According to ML-DFT (r2SCAN), a TiRh(100) slab (Pm$\bar{3}$m) has a work function Φ of 4.14 eV.
According to ML-DFT (r2SCAN), a Sc$_{2}$ON(10$\bar{1}$1) slab (R$\bar{3}$m) has a work function Φ of 3.12 eV.
At the ML-DFT (r2SCAN) level, a TiAl$_{2}$(111) slab (Fd$\bar{3}$m) shows a work function Φ of 4.33 eV.
According to ML-DFT (r2SCAN), the (001) surface of MgAu5 (C2/m) has a work function Φ of 4.88 eV.
At the ML-DFT (r2SCAN) level, the (01-12) surface of LaTa5C6 (P-3m1) shows a work function Φ of 3.04 eV.
At the ML-DFT (r2SCAN) level, a CuZn$_{2}$Ga(110) slab (Fm$\bar{3}$m) shows a work function Φ of 4.53 eV.
At the ML-DFT (r2SCAN) level, a La$_{2}$Zn$_{2}$In(150) slab (Cmmm) shows a work function Φ of 3.19 eV.
At the ML-DFT (r2SCAN) level, the (100) surface of ZrCu2Ge2 (I4/mmm) shows a work function Φ of 4.48 eV.